Calculated results with some random noise added

We ran approximate HSE06 on a complex of one N atom in place of a host O atom and one Ba atom in place of a host Hf atom at nearest-neighbour separation in monoclinic HfO2 (remark: Ba_Hf–N_O(+4) may not be converged; the host may rearrange around Ba_Hf–N_O(+3); the host may rearrange around Ba_Hf–N_O(+4)) and found that its +4/+3 ionization level above the VBM is -0.06 eV.